Calculated results with some random noise added

approximate HSE06 predicts that Y at a Zr site in Hf0.5Zr0.5O2 in hafnia's polar orthorhombic form, with Hf and Zr in alternate (001) planes (remark: the host may rearrange around Y_Zr(+1)) has a position of the +1/0 level above the VBM of 0.28 eV.

approximate HSE06 gives the N_O-V_O complex in cuprite Cu2O a binding energy for N_O(0) + v_O(0) → N_O–v_O(0) of -0.27 eV.

approximate HSE06 predicts that an interstitial Cu atom in the first coordination shell of Sr occupying one Hf site in baddeleyite-type HfO2 (remark: the host may rearrange around Sr_Hf(0)) has a complex binding energy for total charge +2 of 0.35 eV.

approximate r2SCAN predicts that Zn_int carrying total charge +2 in ZrSiO4 (zircon-type) has a migration barrier (along [0 0 1]) of 0.18 eV.

approximate HSE06 gives the H_i defect paired with Ti substituting for Al at nearest-neighbour distance in α-Al2O3 a -1/-2 charge-state transition energy above the VBM of 6.93 eV.

approximate r2SCAN predicts that migration of interstitial hydrogen in SiGe [F-43m] (ordered zinc-blende, charge -1) has a migration barrier (in all three dimensions) of 0.74 eV.

approximate HSE06 gives the N_O substitutional defect directly beside Ge at a site normally held by Y in cubic Y2O3 [Ia-3] a 0/-2 level relative to the VBM of 4.5 eV.

approximate r2SCAN gives Be_i^+2 in hexagonal La2O3 (remark: The lowest form's or the saddle's largest moves, in the smaller cell and then in HSE06, add up to over 0.8 Å, so HSE06's value is less sure) a long-range migration barrier (within the (0 0 1) plane) of 0.32 eV.

approximate HSE06 gives the P_C substitutional defect immediately neighbouring interstitial H in diamond an energy lowering upon pairing, P_C(+1) + H_i(0) → P_C–H_i(+1) of -0.01 eV.

approximate HSE06 predicts that P on Ge's site next to interstitial H in germanium has a binding energy when E_F lies at the valence band's top of 0.01 eV.

approximate HSE06 predicts that Si on Ga's site next to a vacancy of Ga in wurtzite GaN has a binding energy for Si_Ga(+1) + v_Ga(-3) → Si_Ga–v_Ga(-2) of 2.14 eV.

approximate r2SCAN gives vacancy-mediated Ti_Mg (V_Mg partner) in charge state 0 in rock-salt MgO a long-range migration barrier (in all three dimensions) of 3.21 eV.

approximate HSE06 predicts that In on Sn's site next to interstitial H in rutile SnO2 has a transition level above valence band (+1/0) of 0.35 eV.

approximate HSE06 predicts that a vacancy of Si next to interstitial O in β-Si3N4 (remark: v_Si–O_i(-4) may not be converged; v_Si–O_i can rearrange into a lower defect) has a -3/-4 level, VBM-referenced of 3.46 eV.

approximate r2SCAN gives the +4 state of mobile interstitial Si in ZrO2 (monoclinic) a migration barrier (within the (1 0 0) plane) of 1.68 eV.

approximate HSE06 gives P on the Te sublattice next to a single As atom replacing Te in zinc-blende CdTe [F-43m] (remark: a lower state of As_Te–P_Te(+1) may be missing) a +2/+1 level below the conduction band minimum of 1.26 eV.

approximate HSE06 gives a nearest-neighbor pair of substitutional N on the As sublattice and In replacing a Ga atom in zinc-blende GaAs a binding energy (positive if they attract) (between neutral defects) of 0.04 eV.

approximate HSE06 predicts that the first-neighbour pair formed by a vacancy left by a missing In atom and the Al-on-Ga substitution in crystalline InGaZnO4, with Ga and Zn ordered in rows (remark: the host may rearrange around Al_Ga–v_In(0); Al_Ga–v_In(-2) can rearrange into a lower defect; Al_Ga–v_In can rearrange into a lower defect) has a thermodynamic 0/-2 level above the valence band of 1.18 eV.

approximate HSE06 gives interstitially diffusing C [-2] in CaF2 (fluorite-type, unpaired electrons: 2) (remark: In r2SCAN a form with the displaced host atom further from the guest, or the host further rearranged, lies up to 0.3 eV below the lowest compact form) a migration barrier (within the (1 1 1) plane) of 0.79 eV.

approximate HSE06 gives Si(i) carrying total charge 0 in bulk 2H-WS2 an energy barrier for diffusion (excluding formation) (within the (0 0 1) plane) of 0.28 eV.

approximate r2SCAN gives the interstitial Pd atom in the 0 charge state in GaSb [F-43m] (zinc-blende) a migration barrier (in all three dimensions) of 0.38 eV.

approximate HSE06 gives the N_O substitutional defect adjacent to F at a site normally held by O in sinoite (Si2N2O) (remark: F_O–N_O(-2) has rearranged away from the named sites) a binding energy (Fermi level at the conduction band's bottom) of -0.5 eV.

approximate HSE06 predicts that a complex of N substituting for C and Ti on the Si site in 4H-SiC [P63mc] has a binding energy (positive if they attract) (Fermi level at the valence band's top) of 0.09 eV.

approximate HSE06 gives the nearest-neighbour configuration of the S-on-Si substitution and N at an interstitial site in diamond cubic Si [Fd-3m] a fixed-charge binding energy (q = +1) of 2.03 eV.